C₁₈H₁₂F₃PO₃ in P4₁2₁2 by ML-r2SCAN+rVV10 -> distance to the next valence band 0.000 eV
MgHg₂GeS₄ in P1 by ML-r2SCAN+rVV10 -> distance to the next valence band 0.681 eV